Neural-network predictions for possibly hypothetical materials (not calculations).

With ML-DFT (r2SCAN), we obtain for amorphous Ca₅₁La₄₉ (remark: a learned potential made the glass) a zero-frequency dielectric constant of 15.6.
With ML-r2SCAN+U+rVV10, we obtain for Cu5Al5TiO12 [P21] a rigidity modulus of 55 GPa.